These calculated values have been blurred a little, so none is exact

Compound  Symmetry  Case  Method  Remark  Result
monoclinic HfO2  P21/c  nearest-neighbor pair of tin on the hafnium site and nitrogen at an oxygen site  approximate HSE06  -  binding energy evaluated at mid-gap 0.41 eV
α-Al2O3  -  Y substituting for Al and N substituting for O on neighbouring sites  approximate HSE06  the host may rearrange around N_O–Y_Al(+3)  +3/+1 ionization level above the VBM 1.12 eV
wurtzite GaN  P63mc  F_N-Sn_Ga complex  approximate HSE06  -  Fermi-level-dependent binding energy at the valence band's top -1.64 eV
4H-SiC  P63mc  F on C's site next to P on Si's site  approximate HSE06  -  binding energy at E_F = the valence band's top -1.51 eV